Estimates from a network trained on simulations for possibly hypothetical materials (not calculations):

At the ML-r2SCAN+SOC level, Cu3Zn7CaO11 [P3121] shows a CB spin-splitting coefficient α of 0.0455 eV Å.

At the ML-r2SCAN level, Ag2Sr8Si [Cm] shows a smallest intraband plasma frequency of 1.24 eV.

At the ML-r2SCAN level, In3Ga4MgCa2 [C2/c] shows an Im ε_inter at ħω = 1.25 eV of 30.9.

At the ML-r2SCAN level, PtLa3P3 [Pnma] shows a zero-point energy (ZPE) of 28.7 meV atom⁻¹.